These calculated values have been blurred a little, so none is exact

{"formula": "TiO2", "sg": "P42/mnm", "case": "Ag_int [+2], rutile, unpaired electrons: 1", "xc": "approximate r2SCAN", "remark": "The test that the top is a first-order saddle didn't settle", "migration enthalpy (along [0 0 1]) [eV]": 0.14}
{"formula": "BAs", "case": "diffusing W interstitials, q = 0, zinc-blende", "xc": "approximate HSE06", "remark": "In r2SCAN the search met a form with two or more host atoms on other elements' sites, 2.8 eV under the path's top", "migration enthalpy (in all three dimensions) [eV]": 3.67}
{"formula": "SiC", "sg": "P63mc", "case": "interstitial La diffusion, 4H, charge +3", "xc": "approximate HSE06", "migration barrier (within the (0 0 1) plane) [eV]": 2.94}